Machine-learning estimates for materials that may not exist

Task: estimate the ML-r2SCAN meta-GGA result for La in the Mo matrix (T = 600 K).
Answer: GB segregation free energy -2.16 eV

Q: What does ML-r2SCAN meta-GGA give for Ga in the Al matrix (T = 500 K)?
A: The GB segregation free energy is -0.24 eV.

Q: What does ML-r2SCAN meta-GGA give for Sc in Co at 550 K?
A: The GB segregation free energy is -0.81 eV.

Task: estimate the ML-r2SCAN meta-GGA result for Sc in W at 450 K.
Answer: GB segregation free energy -0.79 eV

Q: What does ML-r2SCAN meta-GGA give for the Ga impurity in HCP Co at T = 400 K?
A: The GB segregation free energy is -0.18 eV.

Q: What does ML-r2SCAN meta-GGA give for Ca in the Ta matrix (T = 650 K)?
A: The GB segregation free energy is -1.17 eV.

Q: What does ML-r2SCAN meta-GGA give for Sr in the Rh matrix (T = 500 K)?
A: The GB segregation free energy is -1.86 eV.

Task: estimate the ML-r2SCAN meta-GGA result for I in the Rh matrix (T = 650 K).
Answer: GB segregation free energy -1.31 eV

Q: What does ML-r2SCAN meta-GGA give for Cr in the Ag matrix (T = 550 K)?
A: The GB segregation free energy is -0.04 eV.

Task: estimate the ML-r2SCAN meta-GGA result for O in the Ti matrix (T = 750 K).
Answer: GB segregation free energy -0.07 eV

Task: estimate the ML-r2SCAN meta-GGA result for Ba in the Mo matrix (T = 750 K).
Answer: GB segregation free energy -2.52 eV

Q: What does ML-r2SCAN meta-GGA give for Rh in the Al matrix (T = 450 K)?
A: The GB segregation free energy is -0.52 eV.

Q: What does ML-r2SCAN meta-GGA give for W in the Ta matrix (T = 550 K)?
A: The GB segregation free energy is -0.14 eV.

Q: What does ML-r2SCAN meta-GGA give for Al in Pd at 600 K?
A: The GB segregation free energy is -0.17 eV.

Q: What does ML-r2SCAN meta-GGA give for Sc in Pd at 500 K?
A: The GB segregation free energy is -0.09 eV.

Q: What does ML-r2SCAN meta-GGA give for N in the Ta matrix (T = 700 K)?
A: The GB segregation free energy is -1.27 eV.

Task: estimate the ML-r2SCAN meta-GGA result for the P impurity in HCP Co at T = 700 K.
Answer: GB segregation free energy -0.78 eV

Task: estimate the ML-r2SCAN meta-GGA result for O in the Cu matrix (T = 500 K).
Answer: GB segregation free energy -0.87 eV

Task: estimate the ML-r2SCAN meta-GGA result for Ga in the Ti matrix (T = 900 K).
Answer: GB segregation free energy -0.26 eV

Task: estimate the ML-r2SCAN meta-GGA result for Mn in the Mo matrix (T = 600 K).
Answer: GB segregation free energy -0.39 eV

Q: What does ML-r2SCAN meta-GGA give for In in the Cu matrix (T = 900 K)?
A: The GB segregation free energy is -0.54 eV.

Task: estimate the ML-r2SCAN meta-GGA result for N in the Co matrix (T = 600 K).
Answer: GB segregation free energy -0.63 eV

Task: estimate the ML-r2SCAN meta-GGA result for Ga in Au at 450 K.
Answer: GB segregation free energy -0.29 eV

Q: What does ML-r2SCAN meta-GGA give for In in Cu at 500 K?
A: The GB segregation free energy is -0.56 eV.